In1 N2 Ti1 in P4/nmm was studied in ML-r2SCAN, where its bulk modulus B0 equals 152 GPa. Ca1 Mn1 O24 Sr7 Ti7 in R3m was studied in ML-r2SCAN+U (remark: without LO-TO splitting), where its ω_max(Γ) equals 855 cm⁻¹. Within ML-r2SCAN+rVV10 with HSE06 band edges, a D0a Cu₃Al(100)/cubic antiperovskite Na₃OCl(100) Schottky contact (remark: this method failed a lab check) is found to have an n-type SBH of 0.55 eV. orthorhombic antiperovskite Ca₃SiO in Pnma was studied in ML-r2SCAN+rVV10, where its effective mass of electrons equals 0.202 m_e. The (0001) surface of Na8RuO6 in R-3 was studied in ML-r2SCAN, where its ionisation energy equals 1.86 eV. Within ML-r2SCAN with HSE06's shift, Ca₃₇Se₄₄S₁₉ glass (remark: a learned potential made the glass; this method failed a lab check) is found to have an estimated Tauc gap of 2.57 eV. A strontium-on-phosphorus antisite defect in Ge7 P12 Sr1 in R3̄ was studied in ML-DD-RSH-CAM (remark: further charges may be stable), where its (0/1-) thermodynamic transition level above the valence band edge equals 0.59 eV. Within ML-r2SCAN with hybrid band edges, the amorphous Y₂O₃/Ge₇Sn heterojunction (remark: a learned potential made the glass; this method failed a lab check) is found to have a conduction band offset (insulator relative to the semiconductor) of 2.83 eV. Within ML-HSE06, Ge3 La9 N9 O14 Sn2 Zr2 in P1̄ is found to have an electronic dielectric constant of 5.05. Within ML-r2SCAN with HSE06 band edges, the N-terminated diamond(001)–YB₂ interface (remark: this method failed a lab check) is found to have an n-type SBH of 3.37 eV. single-layer Bi₂Te₃ in contact with Mo(100) was studied in ML-r2SCAN+rVV10, where its energy per unit area to separate the interface into unrelaxed slabs equals 3.90 J m-2. Biᵢ diffusion in Ag3 Bi3 S8 Sn1 in R3̄m (ion charge: 2, path: the easiest) was studied in ML-HSE06 on a learned potential's paths, where its migration energy ΔEm equals 0.83 eV. Au7 Ca2 Cr1 P3 in I4̄m2 was studied in ML-r2SCAN, where its estimated electronic band gap equals 0.00 eV. Pd2 Th5 in C2/c was studied in ML-r2SCAN, where its resistivity ρ at 300 K equals 157 micro-ohm cm. single-layer WS₂ in contact with Ti₃C₂Cl₂ was studied in ML-r2SCAN+rVV10, where its energy per unit area to separate the interface into unrelaxed slabs equals 0.29 J m-2. single-layer phosphorene in contact with AuIn₂(111) was studied in ML-r2SCAN+rVV10 with HSE06 band edges (remark: this method failed a lab check), where its n-type SBH equals 0.37 eV. Within ML-r2SCAN, Pt and Mn on each other's sites in Mn2Pt in I4/mmm (charge: 0) is found to have a close anti-site pair energy of 1.03 eV. TiCuAu4 in Pmmm was studied in ML-r2SCAN, where its elastic shear modulus equals 36.8 GPa. Within ML-HSE06 with spin-orbit coupling, S5 Si1 Sr2 Zn1 in Cc is found to have an estimated electronic band gap of 3.73 eV. Within ML-vdW-DF3-opt2, LuCo3CuB in C2/m is found to have an estimated electronic band gap of 0.00 eV. Within ML-r2SCAN+rVV10, the (010) surface of Rh3Al2Ge in C2/m is found to have a surface energy γ of 1.84 J m-2. As₂₂Si₇Te₃₈S₃₃ glass was studied in ML-r2SCAN+D3 (remark: a learned potential made the glass), where its per-atom formation energy equals -0.10 eV/atom. Within ML-HSE06 + SOC, InAs0.5625P0.4375/In0.1875Al0.8125As0.6875Sb0.3125 on InP(001) (remark: this method failed a lab check) is found to have a conduction band offset (second layer relative to the first layer) of 0.92 eV. 57.1HfO₂–26.4Sc₂O₃–16.4La₂O₃ glass (mol%) was studied in ML-r2SCAN with HSE06's shift (remark: a learned potential made the glass; this method failed a lab check), where its estimated Tauc gap equals 5.42 eV. Within ML-r2SCAN, Al2 Cr1 F7 in C2/c is found to have a ΔHf of -3.41 eV/atom. Within ML-r2SCAN, the (011) surface of Ca12 Mg4 N1 S3 in Imma is found to have a surface energy γ of 0.63 J m-2. Within ML-r2SCAN, Li8Cu8Si3As in I-4 is found to have a plasma frequency of 4.15 eV. amorphous La68Al32 oxide was studied in ML-r2SCAN+rVV10 (remark: a learned potential made the glass), where its Young's modulus E equals 86 GPa. N6 Si3 W1 in P3̄ was studied in ML-r2SCAN, where its ΔHf equals -0.95 eV/atom. Al2 Cd5 O14 Si3 in C2/c was studied in ML-r2SCAN, where its mh equals 6.3 m_e. a monoclinic Ni₃Sn₄(100)/tetragonal CdSnAs₂(110) Schottky contact, lattice match 3 was studied in ML-r2SCAN+rVV10 with HSE06 band edges (remark: this method failed a lab check), where its n-type SBH equals -0.22 eV. The (101) surface of Ge1 Pd1 Ti1 in Pnma was studied in ML-r2SCAN, where its E_ads(O) from r2SCAN equals -2.36 eV.